an ML model of a learned potential predicts that amorphous silicon aluminum lanthanum oxynitride (Al/(Si+Al+La) = 0.24, La/(Si+Al+La) = 0.22, N/(N+O) = 0.37) has a density of 3.80 g/cm³.

an ML model of a learned potential predicts that a-Se$_{0.47}$Cs$_{0.41}$Si$_{0.12}$ has a density of 4.15 g/cm³.

an ML model of a learned potential predicts that amorphous As59Si15Se26 has a density of 3.96 g/cm³.

an ML model of a learned potential predicts that amorphous As41Ge6Se53 has a density of 4.21 g/cm³.

an ML model of a learned potential predicts that a-As$_{0.33}$Se$_{0.26}$Si$_{0.18}$Te$_{0.16}$Ga$_{0.07}$ has a density of 4.18 g/cm³.

an ML model of a learned potential gives a-Si$_{0.67}$Ta$_{0.24}$Mg$_{0.09}$O$_{2.03}$ a density of 3.50 g/cm³.

an ML model of a learned potential predicts that amorphous Si54Mg46 oxynitride with 18% N has a density of 2.71 g/cm³.

an ML model of a learned potential predicts that amorphous silicon magnesium scandium oxynitride (Mg/(Si+Mg+Sc) = 0.39, Sc/(Si+Mg+Sc) = 0.09, N/(N+O) = 0.2) has a density of 2.81 g/cm³.